Estimates, from a fitted model

Columns: ML-estimated band gap [electron-volts]; ML-estimated thermal conductivity [W/(m K)]; ML-estimated average volume per atom [Å³]
P0.97As0.03 is 0.49, 14, 20
KNbMgO4 is 4.80, 1.9, 15.3
Sm3CoO6 (Cmc21, No. 36) is 2.45, 2.0, 13.7
Ba2N7Cl is 4.51, 2.2, 18.3
Cu0.96Al1.04Se1.9 is 2.67, 3.4, 22
Cu1.7Ag0.3ZnSnS4 is 1.48, 2.5, 20
Zn0.9995Pd0.0005S is 3.70, 23, 19.8
EuGa0.15B0.85N2 is 2.03, 7.9, 12.3
Sc2Ta3O12 is 4.50, 5.1, 12.0
Ca4Fe6O19 (I23, No. 197) is 0.94, 4.4, 11.7
InPd2F5 (I4/mcm, No. 140) is 1.85, 7.1, 14.3
Sr1.99Ca0.01NiWO6 is 3.18, 3.0, 12.2
Rb8Re3Au2Br26 is 1.51, 0.42, 33
GaAgSSe is 2.20, 0.8, 23
SnBiBO4 is 2.87, 2.3, 13.8
CaZrO0.19S2.81 is 2.23, 1.5, 21
Sr2PBr (P63/mmc, No. 194) is 2.26, 2.0, 32
ZrBi4S4O4 is 1.11, 1.2, 19.1
Zn1.93Cd1.07As2 is 0.53, 1.5, 21
RbMg2CoSe4 is 1.65, 1.3, 28
Na0.5Cs0.5I is 5.41, 0.63, 43
CsInSn1.9Ge0.1S6 is 2.54, 0.8, 28
Ta2Mn3Rh2O11 is 1.97, 2.9, 11.4
HCe(SeO3)2 is 3.51, 1.6, 14.3